C7Cl3F3O2 in P21/c
functional: ML-r2SCAN+rVV10
predicted energy band gap: 3.1 eV

rubidium zinc chloride Rb3ZnCl5 in I4/mcm
functional: ML-r2SCAN+rVV10
predicted energy band gap: 5.0 eV